We used a machine-learned model to estimate what the named method would give for every value below; these are not calculations or measurements. Some random noise has been added.

Result for an interstitial Al atom at the interface that Si (110) forms with HfRu (relaxed from COD 1538250) (remark: an idealized interface), estimated r²SCAN level, interfacial segregation energy (energy at the preferred interface site, taking the semiconductor interior as zero): -3.22 eV.
In this work, the interface segregation energy (referenced to the dopant inside the semiconductor, negative if the best interface site attracts it) for one Li atom in an interstitial position at an interface site in the Ti2Cu3/Si (110) stack (remark: an idealized interface) at the estimated r²SCAN level is about -0.9 eV.
The estimated r²SCAN prediction for the segregation energy (energy change on moving the dopant from inside the semiconductor to its most stable interface site) of one Nb atom in an interstitial position at the junction of Y3Si5 and Ge (001) (remark: an idealized interface) is -1.83 eV.
Estimated segregation energy (dopant energy at the best interface site minus that inside the semiconductor) for Sb on a host lattice site at the interface that Si (110) forms with CuS2 (remark: an idealized interface) (estimated r²SCAN): -0.6 eV.
When substitutional Sb at the interface between W and Ge (001) (remark: an idealized interface) is treated with estimated r²SCAN, the dopant segregation energy (positive if the dopant prefers the semiconductor interior to every interface site) is -1.37 eV.
Note on Mg occupying one Si site at the interface that Si (001) forms with Cd (hcp) (remark: an idealized interface): best-site segregation energy with estimated r²SCAN is -2.5 eV.
The interfacial dopant segregation energy obtained with estimated r²SCAN for an extra Ta atom between lattice sites where TaB2 meets Si (111) (remark: an idealized interface) is -2.34 eV.
